TiNi2Ga/Si(111) stack / ML-r²SCAN with HSE06 band edges (remark: this method failed a lab check) / n-type barrier height 0.38 eV
Y5Sn3/BP(110) stack / ML-r²SCAN with HSE06 band edges (remark: this method failed a lab check) / n-type barrier height 1.28 eV
NbAu2 on InGaAs2(001) / ML-r²SCAN with HSE06 band edges (remark: this method failed a lab check) / n-type barrier height -0.05 eV
Zr2Pd on H-terminated diamond(110) / ML-r²SCAN with HSE06 band edges (remark: this method failed a lab check) / n-type barrier height 4.69 eV
NiSi/AlGaN2(0001) stack / ML-r²SCAN with HSE06 band edges (remark: this method failed a lab check) / n-type barrier height 1.72 eV
CaAl2/α-Ga2O3(0001) stack / ML-r²SCAN with HSE06 band edges (remark: this method failed a lab check) / n-type barrier height -0.08 eV
ZrNi on ZnO(10-10) / ML-r²SCAN with HSE06 band edges (remark: this method failed a lab check) / n-type barrier height -0.28 eV
GdSi2/6H-SiC(0001) stack / ML-r²SCAN with HSE06 band edges (remark: this method failed a lab check; 4f levels left out) / n-type barrier height 0.81 eV
Zr2Rh on 4H-SiC(000-1) / ML-r²SCAN with HSE06 band edges (remark: this method failed a lab check) / n-type barrier height 1.58 eV
Mo5Si3/InGaP2(001) stack / ML-r²SCAN with HSE06 band edges (remark: this method failed a lab check) / n-type barrier height 0.82 eV
RhBi2 on c-BN(001) / ML-r²SCAN with HSE06 band edges (remark: this method failed a lab check) / n-type barrier height 3.06 eV
TaCo2Ga/Cd2SeTe(001) stack / ML-r²SCAN with HSE06 band edges (remark: this method failed a lab check) / n-type barrier height 0.01 eV
ScAs/4H-SiC(0001) stack / ML-r²SCAN with HSE06 band edges (remark: this method failed a lab check) / n-type barrier height 1.52 eV
NiP on diamond(001) / ML-r²SCAN with HSE06 band edges (remark: this method failed a lab check) / n-type barrier height 4.44 eV
Mo2N/BAs(110) stack / ML-r²SCAN with HSE06 band edges (remark: this method failed a lab check) / n-type barrier height 1.47 eV
HfGe2/β-Ga2O3(-201) stack / ML-r²SCAN with HSE06 band edges (remark: this method failed a lab check) / n-type barrier height -0.18 eV
SrVO3/4H-SiC(0001) stack / ML-r²SCAN with HSE06 band edges (remark: this method failed a lab check) / n-type barrier height 1.33 eV
IrGa/CdSe(10-10) stack / ML-r²SCAN with HSE06 band edges (remark: this method failed a lab check) / n-type barrier height 0.00 eV
Ti3Ga on Si(111) / ML-r²SCAN with HSE06 band edges (remark: this method failed a lab check) / n-type barrier height 0.30 eV
TiPt3/Si(111) stack / ML-r²SCAN with HSE06 band edges (remark: this method failed a lab check) / n-type barrier height 0.69 eV
Zr3Si2/Ga2AsP(001) stack / ML-r²SCAN with HSE06 band edges (remark: this method failed a lab check) / n-type barrier height 0.95 eV
ErH2/H-terminated diamond(111) stack / ML-r²SCAN with HSE06 band edges (remark: this method failed a lab check; 4f levels left out) / n-type barrier height 4.32 eV
NbPd3/In2AsP(001) stack / ML-r²SCAN with HSE06 band edges (remark: this method failed a lab check) / n-type barrier height 0.02 eV
ZrIr2 on diamond(111) / ML-r²SCAN with HSE06 band edges (remark: this method failed a lab check) / n-type barrier height 4.13 eV
Nb3Ir/GaN(0001) stack / ML-r²SCAN with HSE06 band edges (remark: this method failed a lab check) / n-type barrier height 0.65 eV
La2Sn5 on H-terminated diamond(111) / ML-r²SCAN with HSE06 band edges (remark: this method failed a lab check) / n-type barrier height 4.19 eV
PdH on ZnSe(001) / ML-r²SCAN with HSE06 band edges (remark: this method failed a lab check) / n-type barrier height 1.07 eV
Mo2B on diamond(111) / ML-r²SCAN with HSE06 band edges (remark: this method failed a lab check) / n-type barrier height 4.17 eV
YZn/InAlAs2(001) stack / ML-r²SCAN with HSE06 band edges (remark: this method failed a lab check) / n-type barrier height 0.20 eV
LaCu2 on GaN(0001) / ML-r²SCAN with HSE06 band edges (remark: this method failed a lab check) / n-type barrier height 0.73 eV
TiNi2Ga/β-Ga2O3(-201) stack / ML-r²SCAN with HSE06 band edges (remark: this method failed a lab check) / n-type barrier height -0.13 eV
Eu/AlGaN2(0001) stack / ML-r²SCAN with HSE06 band edges (remark: this method failed a lab check) / n-type barrier height 0.67 eV